These calculated values have been blurred a little, so none is exact

approximate HSE06 run on polar orthorhombic HfO2, Al_Hf-Si_Hf complex finished: binding energy (attraction positive) for Al_Hf(-1) + Si_Hf(-2) → Al_Hf–Si_Hf(-3) = 0.62 eV